{"formula": "Cs2Pr2Al3Ga3Cu6S16", "sg": "P-1", "xc": "ML-GW (G0W0@r2SCAN)", "remark": "4f levels left out", "estimated energy gap [eV]": 2.67}
{"formula": "ZrNi₂Sb₂Pb", "sg": "I4/mmm, #139", "xc": "ML-DFT-HSE06", "estimated energy gap [eV]": 0.00}
{"formula": "HgF₃·3H₂O", "sg": "P2₁/c, #14", "xc": "ML-DFT-HSE06", "estimated energy gap [eV]": 4.32}
{"formula": "Zr3SnO7", "sg": "P21", "xc": "ML-DFT-HSE06", "estimated energy gap [eV]": 3.35}
{"formula": "Ba₂Li₂US₅", "sg": "C2/m, #12", "xc": "ML-DFT-HSE06", "estimated energy gap [eV]": 2.33}
{"formula": "InBiScCl₆", "sg": "P312, #149", "xc": "ML-DFT-HSE06", "estimated energy gap [eV]": 2.94}
{"formula": "La₄Al₇Ge₄HRh₂", "sg": "R3m, #160", "xc": "ML-DFT-HSE06", "estimated energy gap [eV]": 0.00}
{"formula": "SnSe₃", "sg": "P2₁/m, #11", "xc": "ML-HSE06+D3", "estimated energy gap [eV]": 0.00}